Estimated by a model fitted to DFT

Compound, Space group, Case, Functional, Association energy (positive = bound) for O_C[0] + Beᵢ[0] -> (O_C-Beᵢ)[0] [eV]
cubic C (carbon), Fd-3m, interstitial Be paired with substitutional O, surrogate HSE06, 3.77